Properties predicted by machine learning for materials that may not exist

Bi23ScGe2O40 (P1, no. 1) | ML-r2SCAN | mean electron mass: 0.78 m_e
NaC5H3O4N2·H2O (P1, no. 1) | ML-r²SCAN+rVV10 | mean electron mass: 4.2 m_e
Sr4Y2Cu6O13 (Fmmm, no. 69) | ML-r2SCAN | mean electron mass: 1.15 m_e
C8H5SnS5 (P-62c) | ML-r²SCAN+rVV10 | mean electron mass: 2.46 m_e
C26H36Cd2N2Te6 (P-1) | ML-r²SCAN+rVV10 | mean electron mass: 3.3 m_e
Al4CO4 (aluminium tetraoxycarbide) (Cmc21, no. 36) | ML-r2SCAN | mean electron mass: 0.41 m_e
C5H4MgN2O5 (P21, no. 4) | ML-r²SCAN+rVV10 | mean electron mass: 7.1 m_e
Ta3MoP3RuO18 (P-3m1, no. 164) | ML-r²SCAN+U | mean electron mass: 2.22 m_e
Li6AcPa2Fe2Sb5 (P1) | ML-r²SCAN+rVV10 | mean electron mass: 2.41 m_e
Bi2GeSe5 (P21/c, no. 14) | ML-r2SCAN | mean electron mass: 0.45 m_e
Na5Mg3Sb2O10 (P1) | ML-r²SCAN+U+rVV10 | mean electron mass: 0.92 m_e
CsRbOs2SeO10 (Imm2, no. 44) | ML-HSE06 with spin-orbit coupling where it matters | mean electron mass: 1.69 m_e
ZnV2O4 (Cm, no. 8) | ML-r²SCAN+U | mean electron mass: 12.7 m_e
Cs2SrTa2O7 (I4/mmm, no. 139) | ML-r2SCAN | mean electron mass: 0.49 m_e
AgAuAl2O4 (P-6m2, no. 187) | ML-r2SCAN | mean electron mass: 0.61 m_e
K2Cr2US6 (C2/m) | ML-r2SCAN | mean electron mass: 1.56 m_e
K4CuAgP2 (C2/m, no. 12) | ML-r²SCAN+rVV10 | mean electron mass: 0.42 m_e
Sn2Ge2Te4S3 (P-1, no. 2) | ML-r2SCAN | mean electron mass: 0.52 m_e
Ca4YO(BO3)3 (Cm) | ML-r2SCAN | mean electron mass: 0.64 m_e
K3BiSe4 (Pnma, no. 62) | ML-r²SCAN+rVV10 | mean electron mass: 0.69 m_e
SnC5ONH4SCl (P-1, no. 2) | ML-r²SCAN+rVV10 | mean electron mass: 3.9 m_e
CuZn2O3 (Pm) | ML-r2SCAN | mean electron mass: 1.63 m_e
Rb2MoBr5Cl (Fmm2, no. 42) | ML-r²SCAN+U+rVV10 | mean electron mass: 1.46 m_e
Rb4Hf5O12 (P-3, no. 147) | ML-r²SCAN+rVV10 | mean electron mass: 1.08 m_e